Crystal, Space group, System, Theory, Result
Te2S4IBr3, "C2/m, monoclinic", -, ML-r²SCAN+rVV10 shifted to the HSE06 gap, optical absorption coefficient for vertical transitions at a wavelength of 589 nm 0.4 per μm
NaTbP2Se6, "P2_1, monoclinic", -, ML-r²SCAN+rVV10, density of states effective mass for electrons 2.08 m₀
Ba2MgP2, Ibam, -, ML-r²SCAN+SOC, spin-orbit-induced spin splitting in the valence band 0.00 meV
LiAlTeSe, "I2_12_12_1, orthorhombic", -, ML-r2SCAN, hole polaron effective mass 0.84 m₀
K3Sc2AcSe6, "C2/m, monoclinic", -, ML-r²SCAN+rVV10 shifted to the HSE06 gap, photon energy at which the direct absorption coefficient reaches 1 μm⁻¹ 3.17 eV
Cu(111)/CaZrO3(001), -, -, ML-r²SCAN+rVV10, metal–substrate distance 1.85 angstrom
C12H11N3OS, P-1, -, ML-r²SCAN+rVV10, stiffness coefficient c44 7.1 GPa
ZnF2, "Pa-3, cubic", at 300 kelvin, ML-r2SCAN, ω at 90% κ_ph accumulation 223 cm^-1